Estimates from a network trained on simulations for possibly hypothetical materials (not calculations):

| Compound | Space group | Theory | Distance to the next conduction band [eV] |
|---|---|---|---|
| ordered Sn0.25Ge0.75AsF7 | No. 52 | ML-r2SCAN+rVV10 | 0.0 |
| Be2AlPN4 | No. 8 | ML-r2SCAN+rVV10 | 0.8 |
| Si17H16O4S2 | R3 | ML-r2SCAN+rVV10 | 0.0 |
| La4Lu6Se5S10 | No. 1 | ML-r2SCAN+rVV10 | 0.3 |
| LaSbO4 | Pna21 | ML-r2SCAN | 0.6 |
| CsRbLi3I5 | C2/m | ML-r2SCAN+rVV10 | 0.5 |
| ordered K0.5Rb2Li0.5BiBr6 | No. 141 | ML-r2SCAN+rVV10 | 0.1 |
| C4H6HgN8 | No. 150 | ML-r2SCAN+rVV10 | 0.0 |
| Cs2CaZnAs2 | No. 72 | ML-r2SCAN+rVV10 | 0.3 |
| C4H10SrN2O5 | No. 2 | ML-r2SCAN+rVV10 | 0.1 |
| Ba6U3Cu4Ag2Te15 | No. 14 | ML-r2SCAN+rVV10 | 0.0 |
| Ho2O2Se | No. 8 | ML-r2SCAN | 1.4 |
| Sr11Ta6S26 | No. 166 | ML-r2SCAN+rVV10 | 0.0 |
| C3H10OI | No. 11 | ML-r2SCAN+rVV10 | 0.1 |
| Rb2TeBr2Cl4 | I4/m | ML-r2SCAN+rVV10 | 0.8 |
| Cd6CuTe3CS5 | No. 2 | ML-r2SCAN | 0.8 |
| YbZnHBr3 | No. 63 | ML-r2SCAN+rVV10 | 0.7 |
| MgFeSe2 | I41/acd | ML-r2SCAN | 0.0 |
| Pb3CdZn2O6(OH)6 | No. 30 | ML-r2SCAN+rVV10 | 1.7 |
| BeZn7Hg4S12 | No. 9 | ML-r2SCAN | 1.0 |
| ordered K0.5Na2.5PO4 | No. 4 | ML-r2SCAN | 1.4 |
| SnP2Se6 | No. 146 | ML-r2SCAN | 2.0 |
| PdSe6O2 | No. 13 | ML-r2SCAN+rVV10 | 0.1 |
| PrLu3(BO3)4 | No. 15 | ML-r2SCAN | 0.1 |